{"compound": "CuK6NaSe13Ti", "space_group": "C2/m", "method": "ML-DFT-r2SCAN", "bulk elastic modulus [GPa]": 19}
{"compound": "Ni(111) on La2SiO5(100) (X1 oxyorthosilicate structure)", "method": "ML-r2SCAN+rVV10 with HSE06 band edges", "barrier height ΦBn [eV]": 2.8}